Estimated by a model fitted to DFT

{"formula": "monoclinic ZrO2", "case": "C–O complex (C(O)–O(Zr))", "xc": "estimated HSE06", "remark": "shallow levels aren't counted", "transition level below conduction band (+2/+1) [eV]": 2}
{"formula": "cuprite (Cu2O)", "case": "defect pair of W substituting for Cu and interstitial vanadium", "xc": "ML-estimated HSE06", "binding energy (positive if they attract) (W_Cu(0) + vanadium_i(0) → W_Cu–vanadium_i(0)) [eV]": 1.31}
{"formula": "polar orthorhombic HfO2", "sg": "Pca21", "case": "P–Li complex (P(Hf)–Li(i))", "xc": "estimated HSE06", "remark": "shallow levels aren't counted", "transition level above valence band (+2/0) [eV]": 4.04}
{"formula": "SiC", "sg": "F-43m", "case": "diffusion of the As(C)-V(C) complex, 3C, q=-1", "xc": "surrogate HSE06", "migration barrier [eV]": 4.73}
{"formula": "α-Al2O3", "sg": "R-3c", "case": "O on Al's site next to Zn on Al's site", "xc": "ML-HSE06", "remark": "shallow levels aren't counted", "transition level above valence band (+2/+1) [eV]": 0.91}
{"formula": "wurtzite ZnO", "sg": "P63mc", "case": "P on Zn's site next to interstitial Cu", "xc": "ML-HSE06", "binding energy (positive if they attract) (P_Zn(+3) + Cu_i(+1) → P_Zn–Cu_i(+4)) [eV]": -1.23}
{"formula": "Ge", "sg": "Fd-3m", "case": "Cr migration by the interstitial mechanism, diamond-cubic, charge 0", "xc": "estimated r2SCAN", "migration barrier [eV]": 0.6}
{"formula": "low quartz (SiO2)", "case": "F–Cr complex (F(O)–Cr(i))", "xc": "ML-HSE06", "remark": "shallow levels aren't counted", "transition level above valence band (0/-1) [eV]": 6.04}
{"formula": "bixbyite In2O3", "case": "Mo–Ti complex (Mo(In)–Ti(In))", "xc": "ML-HSE06", "remark": "shallow levels aren't counted", "transition level above valence band (+4/+3) [eV]": 1.4}
{"formula": "zinc-blende GaAs", "sg": "F-43m", "case": "Na on Ga's site next to interstitial F", "xc": "ML-predicted HSE06", "remark": "shallow levels aren't counted", "transition level above valence band (0/-1) [eV]": 0.18}
{"formula": "c-BN", "case": "Ag–Si complex (Ag(B)–Si(B))", "xc": "ML-HSE06", "remark": "shallow levels aren't counted", "transition level below conduction band (0/-1) [eV]": 3.79}
{"formula": "HfSiO4", "sg": "I41/amd", "case": "Mg–Zn complex (Mg(Si)–Zn(Si))", "xc": "estimated HSE06", "binding energy (positive if they attract) (Mg_Si(+1) + Zn_Si(0) → Mg_Si–Zn_Si(+1)) [eV]": 1.08}
{"formula": "wurtzite GaN", "sg": "P63mc", "case": "Zn on Ga's site next to interstitial Cr", "xc": "surrogate HSE06", "binding energy (positive if they attract) (Fermi level at the valence band's top) [eV]": 1.77}
{"formula": "InGaZnO4", "sg": "P2/m", "case": "B–Zr complex (B(In)–Zr(Ga)), an ordered alloy", "xc": "ML-HSE06", "binding energy (positive if they attract) (between neutral defects) [eV]": 0.32}
{"formula": "zircon (ZrSiO4)", "case": "Li–W complex (Li(Si)–W(Si))", "xc": "ML-HSE06", "binding energy (positive if they attract) (Li_Si(-3) + W_Si(+2) → Li_Si–W_Si(-1)) [eV]": 2.19}
{"formula": "Sc2O3", "sg": "Ia-3", "case": "Ba migration by the interstitial mechanism, bixbyite, charge +2", "xc": "ML-predicted r2SCAN", "migration barrier [eV]": 2.1}
{"formula": "beta-Si3N4", "sg": "P63/m", "case": "Sc–vacancy complex (Sc(Si)–V(N))", "xc": "ML-estimated HSE06", "binding energy (positive if they attract) (Sc_Si(-1) + v_N(+1) → Sc_Si–v_N(0)) [eV]": 2.08}
{"formula": "zinc-blende ZnSe", "sg": "F-43m", "case": "Cl–W complex (Cl(Se)–W(Zn))", "xc": "ML-predicted HSE06", "remark": "shallow levels aren't counted", "transition level above valence band (+2/+1) [eV]": 1}
{"formula": "zinc-blende AlAs", "sg": "F-43m", "case": "Se on As's site next to Ti on Al's site", "xc": "ML-predicted HSE06", "binding energy (positive if they attract) (between neutral defects) [eV]": 1}
{"formula": "YF3", "sg": "Pnma", "case": "Ga hopping between interstitial positions, orthorhombic, q=+3", "xc": "surrogate r2SCAN", "migration barrier [eV]": 1.58}
{"formula": "cubic diamond (C)", "case": "defect pair of a Cr substitutional and a vanadium substitutional", "xc": "surrogate HSE06", "binding energy (positive if they attract) (Cr_C(+2) + vanadium_C(+1) → Cr_C–vanadium_C(+3)) [eV]": -0.38}
{"formula": "HfZrO4", "sg": "Pc", "case": "B–Mg complex (B(Zr)–Mg(Zr)), an ordered alloy", "xc": "surrogate HSE06", "binding energy (positive if they attract) (Fermi level at mid-gap) [eV]": 0.07}
{"formula": "Si2N2O", "sg": "Cmc21", "case": "P hopping between interstitial positions, orthorhombic, q=+3", "xc": "estimated HSE06", "migration barrier [eV]": 1.34}
{"formula": "CuAu-I ordered InGaAs2", "sg": "P-4m2", "case": "Si on Ga's site next to interstitial N, an ordered alloy", "xc": "ML-estimated HSE06", "binding energy (positive if they attract) (Si_Ga(+1) + N_i(0) → Si_Ga–N_i(+1)) [eV]": 0.45}
{"formula": "GeO2", "sg": "P42/mnm", "case": "Ga migration by the interstitial mechanism, rutile, charge +1", "xc": "estimated HSE06", "migration barrier [eV]": 0.48}
{"formula": "Si", "sg": "Fd-3m", "case": "I hopping between interstitial positions, diamond-cubic, q=+3", "xc": "surrogate r2SCAN", "migration barrier [eV]": 1.88}
{"formula": "monoclinic Ga2O3", "case": "As–S complex (As(O)–S(O))", "xc": "ML-HSE06", "binding energy (positive if they attract) (As_O(+3) + S_O(+2) → As_O–S_O(+5)) [eV]": -0.29}
{"formula": "zinc-blende GaSb", "sg": "F-43m", "case": "Cu–Ga complex (Cu(Ga)–Ga(Sb))", "xc": "ML-HSE06", "binding energy (positive if they attract) (Cu_Ga(-1) + Ga_Sb(0) → Cu_Ga–Ga_Sb(-1)) [eV]": 0.58}
{"formula": "ZnTe", "sg": "F-43m", "case": "Ge hopping between interstitial positions, zinc-blende, q=0", "xc": "ML-estimated r2SCAN", "migration barrier [eV]": 0.56}
{"formula": "ZnS", "sg": "F-43m", "case": "Al hopping between interstitial positions, zinc-blende, q=+1", "xc": "ML-estimated r2SCAN", "migration barrier [eV]": 1.07}
{"formula": "cubic BAs", "sg": "F-43m", "case": "C–Nb complex (C(As)–Nb(B))", "xc": "surrogate HSE06", "remark": "shallow levels aren't counted", "transition level above valence band (0/-1) [eV]": 1.57}
{"formula": "CdTe", "sg": "F-43m", "case": "C hopping between interstitial positions, zinc-blende, q=+4", "xc": "ML-r2SCAN", "migration barrier [eV]": 1.2}